Li5TcO6 in C2/m
functional: ML-DFT-r2SCAN
Young's modulus (Y): 161 GPa

Mo3Y2N6 in P63/mcm, N_i
functional: ML-DFT-HSE06
remark: further charges may be stable
acceptor level (-1/0) below Ec: 0.38 eV